Output of a DFT surrogate for known or invented materials:

| Crystal | Symmetry | Case | Functional | Result |
|---|---|---|---|---|
| Sc$_{2}$Ni$_{6}$Sn$_{3}$Rh$_{4}$ | Immm | - | ML-r²SCAN | interband ε2 (1 eV) 42 |
| ordered Sn$_{0.375}$Ge$_{0.5}$Si$_{0.125}$ | R3m | - | ML-r²SCAN | least unscreened plasma energy over polarisations 1.0 eV |
| SiAsP | Pmn21 | - | ML-r²SCAN | hole polaron binding 5 meV |
| Cr$_{5}$MnRh$_{6}$ | Cmmm | neutral rhodium vacancy (V$_{\mathrm{Rh}}$), Rh-rich conditions | ML-r²SCAN | unrelaxed formation energy 2.3 eV |
| Ag$_{5}$Si | Cm | - | ML-r²SCAN | hydrostatic bulk modulus 99 GPa |
| CaMnIr₂F₈ (calcium manganese iridium fluoride) | C2/m, #12 | at 300 K | ML-r2SCAN+U | heat capacity weighted anharmonic linewidth percent of frequency 4.2 |
| AgCr(VO$_{4}$)$_{2}$ | P$\bar{1}$ | - | ML-r2SCAN+U | vibrational free energy (200 K) 60 meV/atom |
| Y$_{2}$Al$_{2}$Cu$_{2}$Sn$_{2}$Se$_{2}$S$_{7}$ | Cmcm | evaluated at temperature T = 300 K | ML-r²SCAN | lattice thermal diffusivity 0.5 mm²/s |